Estimates for ideal, clean interfaces

RuAl(110)/Ti-ended Ti2SC(0001)
functional: surrogate r²SCAN+rVV10
remark: this method has passed no lab check, and failed one on pairs that react
work of separation (WoS): 4.8 J/m^2

cubic AcH2(110)/bcc Li(111) interface
functional: surrogate r²SCAN+rVV10
work of interfacial separation: 1 J/m^2

orthorhombic SrSn(001)/rock-salt PaN(111) interface
functional: surrogate r²SCAN+rVV10
work of interfacial separation: 1.9 J/m^2

monoclinic Pt3Si(10-1)/bcc Mo(100) interface
functional: surrogate r²SCAN+rVV10
work of interfacial separation: 4.8 J/m^2

cubic TiC(100)/tetragonal AgGaS2(110) interface
functional: surrogate r²SCAN+rVV10
remark: this method failed a lab check: work of separation
work of interfacial separation: 0.7 J/m^2

orthorhombic YGe3(010)/orthorhombic SrRuO3(010) interface
functional: surrogate r²SCAN+rVV10
work of interfacial separation: 5.4 J/m^2

Fd-3m HfW2(111) on P-3m1 TiSe2(0001)
functional: surrogate r²SCAN+rVV10
work of interfacial separation: 2.6 J/m^2

NaCl-type ThGe(100)/β-Mo2N(101) interface
functional: surrogate r²SCAN+rVV10
work of interfacial separation: 3.4 J/m^2

hexagonal Ta2GaC(0001)/C15 MgCu2(111) interface
functional: surrogate r²SCAN+rVV10
work of interfacial separation: 4.1 J/m^2

cubic TiIr3(100)/cubic ScB12(110) interface
functional: surrogate r²SCAN+rVV10
work of interfacial separation: 4.9 J/m^2

hexagonal Ti2AlC(0001)/tetragonal Th2N2Te(103) interface
functional: surrogate r²SCAN+rVV10
remark: this method failed a lab check: work of separation
work of interfacial separation: 2.4 J/m^2

Cu(001)/Ti2N(110)
functional: surrogate r²SCAN+rVV10
remark: this method has passed no lab check, and failed one on pairs that react
work of separation (WoS): 3.3 J/m^2

Pmc21 ScAlN2(110) [wurtzite (10-10)] on R-3m RbLaS2(10-11)
functional: surrogate r²SCAN+rVV10
work of interfacial separation: 1 J/m^2

Mg(0001) on BeO(11−20) (wurtzite structure)
functional: surrogate r²SCAN+rVV10
remark: this method failed a lab check: a work of adhesion's change between two substrates
work of separation (WoS): 0.3 J/m^2

NiAl(110)/β-gallia-type Al2O3(100)
functional: surrogate r²SCAN+rVV10
remark: this method failed a lab check: a work of adhesion's change between two substrates
work of separation (WoS): 0.5 J/m^2

tetragonal ZnGeAs2(100)/hexagonal CuScO2(11-20) interface
functional: surrogate r²SCAN+rVV10
work of interfacial separation: 1.1 J/m^2

hexagonal NiAs(10-10)/orthorhombic PdSe2(001) interface
functional: surrogate r²SCAN+rVV10
remark: this method failed a lab check: work of separation
work of interfacial separation: 0.5 J/m^2

B27-TiB(001)/hexagonal Dy(0001) interface
functional: surrogate r²SCAN+rVV10
work of interfacial separation: 3.6 J/m^2

tetragonal MoO2(100)/rhombohedral La4Ti3O12(01-12) interface
functional: surrogate r²SCAN+rVV10
remark: this method failed a lab check: work of separation
work of interfacial separation: 1 J/m^2

Fm-3m Al(111) on Im-3m Ta(100)
functional: surrogate r²SCAN+rVV10
work of interfacial separation: 3.8 J/m^2

Al(111)/corundum-type Ga2O3(11−20)
functional: surrogate r²SCAN+rVV10
remark: this method failed a lab check: a work of adhesion's change between two substrates
work of separation (WoS): 1.8 J/m^2

η′-Cu6Sn5(110)/tetragonal Mn2Au(103) interface
functional: surrogate r²SCAN+rVV10
work of interfacial separation: 2.1 J/m^2

F-43m BN(110) on P-3m1 SrMg2As2(10-11)
functional: surrogate r²SCAN+rVV10
work of interfacial separation: 0.6 J/m^2

cubic NiMnSb(110)/β-BaCu4S3(021) interface
functional: surrogate r²SCAN+rVV10
remark: this method failed a lab check: work of separation
work of interfacial separation: 1.4 J/m^2

CsCl-type NdCd(110)/orthorhombic Ca3SiO(100) interface
functional: surrogate r²SCAN+rVV10
remark: this method failed a lab check: work of separation
work of interfacial separation: 1.3 J/m^2

fcc Pt(111)/hexagonal CdSe(11-20) interface
functional: surrogate r²SCAN+rVV10
remark: this method failed a lab check: work of separation
work of interfacial separation: 1.7 J/m^2

cubic Mo3Ga(110)/fcc Au(100) interface
functional: surrogate r²SCAN+rVV10
work of interfacial separation: 3.6 J/m^2

orthorhombic YGe(001)/orthorhombic SrZrO3(001) interface
functional: surrogate r²SCAN+rVV10
remark: this method failed a lab check: work of separation
work of interfacial separation: 1.4 J/m^2

P42/mnm CrO2(101) on Fd-3m YNi2(111)
functional: surrogate r²SCAN+rVV10
work of interfacial separation: 4.3 J/m^2

fcc Pd(100)/rhombohedral CdCl2(0001) interface
functional: surrogate r²SCAN+rVV10
remark: this method failed a lab check: work of separation
work of interfacial separation: 0.5 J/m^2

cubic SrPd2(111)/rhombohedral SrNiF6(11-20) interface
functional: surrogate r²SCAN+rVV10
remark: this method failed a lab check: work of separation
work of interfacial separation: 3.3 J/m^2

cubic HfRu(111)/tetragonal Cu2HgGeS4(001) interface
functional: surrogate r²SCAN+rVV10
remark: this method failed a lab check: work of separation
work of interfacial separation: 2.8 J/m^2